| formula | symmetry | case | method | remark | result |
|---|---|---|---|---|---|
| hexagonal Re | P6_3/mmc, #194 | dilute Se impurity | ML-r2SCAN | - | solution enthalpy referenced to the pure solute element 2.27 eV |
| triclinic C14H8S4 | P-1, #2 | - | ML-r²SCAN+rVV10 | - | predicted energy band gap 1.89 eV |
| C22H30N4O6 | P-1 | (011) surface, from the bulk band edges | ML-r2SCAN | - | E_vac − E_VBM 5.51 eV |
| amorphous Ga49In42Zn9 oxide | - | - | ML-r²SCAN+rVV10 | a learned potential made the glass | E-modulus 110 GPa |
| non-crystalline aluminum hafnium tungsten oxynitride (Al0.47Hf0.27W0.26O0.81N0.81) | - | - | ML-r²SCAN+rVV10 | a learned potential made the glass | material density 6.78 g/cc |
| monoclinic MoO6Pb2 | P2_1/c, #14 | - | ML-r²SCAN+U | - | predicted energy band gap 1.25 eV |
| Ru | Im-3m | dilute Zr solute | ML-r2SCAN | - | solution enthalpy referenced to the pure solute element -0.91 eV |
| BaAc2Sc2O7 | P42/mnm | - | ML-r2SCAN | - | shear modulus 71 GPa |
| BaCu2(TeO3)2Br2 | P21 | - | ML-r2SCAN | - | incompressibility 39.4 GPa |
| bilayer NbTi2Te3 | - | - | ML-r²SCAN+rVV10 | this method failed a lab check | work of adhesion (Wad) 0.398 J/m^2 |
| bilayer ScCuP2Se6 | - | - | ML-r²SCAN+rVV10 | this method failed a lab check | work of adhesion (Wad) 0.265 J/m^2 |
| cubic AuTmZn4 | F-43m, #216 | - | ML-r2SCAN | - | formation energy -0.38 eV/atom |
| cubic MnSi | Pm-3m, #221 | - | ML-HSE06 | - | predicted energy band gap 0.00 eV |
| monoclinic AlY2 | C2/m, #12 | - | ML-r2SCAN | - | electrical resistivity at 300 K 101 μΩ-cm |
| Y3TaO7 (010) [C222_1] deposited on Pd2Si (10-10) [P-62m], lattice match 3 | - | - | ML-r²SCAN+rVV10 | this method failed a lab check | ideal work of separation (W_sep) 1.43 J/m^2 |
| orthorhombic O8Ti3Zn2 | Amm2, #38 | oxygen vacancy hopping, ion charge: -2, path: the easiest | ML-r²SCAN on a learned potential's paths | - | barrier height for migration 0.75 eV |
| Li2CoCrO4 | Immm | (001) surface, from the bulk band edges | ML-HSE06 | - | E_vac − E_VBM 4.68 eV |
| rhombohedral AsCr3Cu2S8 | R-3m, #166 | - | ML-r2SCAN | - | formation energy -0.69 eV/atom |
| bilayer Ta2Te3O10 | - | - | ML-r²SCAN+rVV10 | this method failed a lab check | work of adhesion (Wad) 0.524 J/m^2 |
| Ti-terminated Ti2AlC (0001) covered by Rh (111) | - | - | ML-r²SCAN+rVV10 | this method failed a lab check | separation work 6.28 J/m^2 |
| RhIn3 | P4/mmm | - | ML-r2SCAN | - | predicted energy band gap 0.00 eV |
| trigonal BiO4V | P3_121, #152 | oxygen-site nitrogen (N_O), in the growth limit that most favours this defect | ML-r²SCAN with HSE06 band edges | further charges may be stable | defect formation energy with EF halfway between the VBM and CBM 3.06 eV |
| GaP0.3125As0.6875/Ga0.5In0.5P heterojunction, (001) orientation, at the in-plane lattice constant of GaAs | - | - | ML-HSE06+SOC | this method failed a lab check | Ev(GaAs0.6875P0.3125) - Ev(In0.5Ga0.5P) 0.38 eV |
| Zr in Mo at 400 K | - | - | ML-r2SCAN | - | grain boundary segregation free energy -0.67 eV |